{"compound": "Ga₀.₁₂₅Al₀.₈₇₅Sb–MgTe₀.₅S₀.₅ heterointerface, (001) orientation, at the in-plane lattice constant of GaSb", "method": "ML-HSE06 + spin-orbit coupling", "remark": "this method failed a lab check", "band offset CBM(MgS₀.₅Te₀.₅) − CBM(Al₀.₈₇₅Ga₀.₁₂₅Sb) [eV]": -0.04}
{"compound": "Al₀.₃₇₅Ga₀.₆₂₅As₀.₆₈₇₅P₀.₃₁₂₅–GaP₀.₃₇₅As₀.₆₂₅ heterointerface, (001) orientation, at the in-plane lattice constant of InP", "method": "ML-HSE06 + spin-orbit coupling", "remark": "this method failed a lab check", "band offset CBM(GaAs₀.₆₂₅P₀.₃₇₅) − CBM(Al₀.₃₇₅Ga₀.₆₂₅As₀.₆₈₇₅P₀.₃₁₂₅) [eV]": -0.20}